Predictions of a model fitted to DFT for materials that may not exist (not simulated directly).

When an Au3Zn/AlP(001) Schottky junction is calculated with ML-r2SCAN, the areal energy density of the interface is 0.57 J/m².

When a Pb(111)/YAlO3(001) (orthorhombic perovskite structure) stack is calculated with ML-r2SCAN+rVV10 with HSE06 band edges, the Schottky barrier Φ_n is 3.40 eV.

When amorphous Y48Si41Al11 oxide is calculated with ML-r2SCAN (remark: a learned potential made the glass), the predicted gap with tail states is 4.59 eV.

When ZrCu12 (space group I4/mmm, No. 139) is calculated with ML-r2SCAN, the compression modulus is 155 GPa.

We ran ML-r2SCAN on the amorphous ZrO2–Ru3Mo interface (remark: a learned potential made the glass; this method failed a lab check) and found that its effective metal work function is 4.36 eV.

When the (112) surface of Ba3SrLu2Bi2O12 (space group P-4m2) is calculated with ML-PBEsol, the IP is 5.25 eV.

We ran ML-r2SCAN on a-Si41Te31Se28 (at.%) (remark: a learned potential made the glass) and found that its total dielectric constant (electronic + ionic) is 8.6.

When SrRu2Bi2 (space group C2/m) is calculated with ML-r2SCAN, the electrical resistivity at 300 K is 80 μΩ cm.

We ran ML-r2SCAN+rVV10 with HSE06 band edges on Mg on Zn's site in ZnSc2TeSe3 (space group P1) (remark: further charges may be stable) and found that its E(+/0) - E_VBM is 0.01 eV.

When a neutral Cu vacancy in Li3CuS8 (space group Pc, No. 7) (Cu-rich) is calculated with ML-r2SCAN, the ΔE_f is 1.00 eV.

When a Fe(110)/LiF(001) (rock salt structure) stack is calculated with ML-r2SCAN+rVV10 with HSE06 band edges, the Schottky barrier Φ_n is 5.75 eV.

We ran ML-r2SCAN on CaV6P4 (space group P-6m2, No. 187) and found that its Drude plasma frequency is 1.81 eV.